Au$_{12}$Pd$_{24}$Ag$_{9}$Cu$_{3}$Mg$_{2}$ (Pmmm) by ML-r2SCAN meta-GGA -> resistivity times mean free path 12.8 ×10⁻¹⁶ Ω m²
Hf6TaFe5 (Immm) by ML-r2SCAN meta-GGA -> resistivity times mean free path 15.3 ×10⁻¹⁶ Ω m²
Rh$_{3}$CoLa$_{2}$Sb$_{4}$ (P$\bar{4}$m2) by ML-r2SCAN meta-GGA -> resistivity times mean free path 24.6 ×10⁻¹⁶ Ω m²
Ag$_{8}$ZrMg$_{3}$ (R3m) by ML-r2SCAN meta-GGA -> resistivity times mean free path 16.6 ×10⁻¹⁶ Ω m²
Sc16TiZn7Co24 (R-3m) by ML-r2SCAN meta-GGA -> resistivity times mean free path 22.8 ×10⁻¹⁶ Ω m²
IrMnNi$_{2}$O$_{8}$ (Pm) by ML-r2SCAN meta-GGA -> resistivity times mean free path 52.0 ×10⁻¹⁶ Ω m²
AgFeSb$_{6}$ (C2/m) by ML-r²SCAN+rVV10 -> resistivity times mean free path 41.0 ×10⁻¹⁶ Ω m²
Hf3Ti6N (Cmc21) by ML-r2SCAN meta-GGA -> resistivity times mean free path 25.1 ×10⁻¹⁶ Ω m²
OCoAl (P-62m) by ML-r2SCAN meta-GGA -> resistivity times mean free path 40.3 ×10⁻¹⁶ Ω m²
Pt$_{12}$Ca$_{2}$As$_{7}$ (Cmme) by ML-r2SCAN meta-GGA -> resistivity times mean free path 26.5 ×10⁻¹⁶ Ω m²
Cr2GeN (R-3m) by ML-r2SCAN meta-GGA -> resistivity times mean free path 22.0 ×10⁻¹⁶ Ω m²
calcium yttrium germanide (CaYGe2) (C2/m) by ML-r2SCAN meta-GGA -> resistivity times mean free path 31.2 ×10⁻¹⁶ Ω m²
Au$_{2}$YCa (P4/mmm) by ML-r2SCAN meta-GGA -> resistivity times mean free path 11.1 ×10⁻¹⁶ Ω m²
AlHf$_{4}$Y$_{3}$ (Pmmm) by ML-r2SCAN meta-GGA -> resistivity times mean free path 18.4 ×10⁻¹⁶ Ω m²
Zn$_{5}$CoPd$_{6}$ (Cmmm) by ML-r2SCAN meta-GGA -> resistivity times mean free path 17.1 ×10⁻¹⁶ Ω m²
Y$_{4}$AsS$_{2}$ (Cmcm) by ML-r²SCAN+rVV10 -> resistivity times mean free path 34.2 ×10⁻¹⁶ Ω m²